Approximate values from a learned model for materials that may not exist (not simulated directly)

Compound & Symmetry & Case & Functional & Work function [eV] \\
\hline
In$_5$La$_7$Pt$_7$RuY$_{15}$ & P1 & (10$\bar{1}$) facet & ML-DFT-r2SCAN & 3.0 \\
Ru5As4 & I4/m & (210) surface & ML-DFT-r2SCAN & 4.8 \\
BiRhTa$_2$ & Fm$\bar{3}$m & (211) facet & ML-DFT-r2SCAN & 4.1 \\
Ba21SiPd14Ru & Pmm2 & (001) surface & ML-DFT-r2SCAN & 2.2 \\